Estimates for ideal, clean interfaces

cubic Fe(110)/rhombohedral Ba₃Nb₂O₈(0001) interface by ML-r2SCAN+rVV10 (remark: this method failed a lab check: work of separation) → work of separation (WoS) 0.42 J m⁻²
monoclinic NbAs₂(20-1)/matlockite-type CaHBr(001) interface by ML-r2SCAN+rVV10 (remark: this method failed a lab check: work of separation) → work of separation (WoS) 0.25 J m⁻²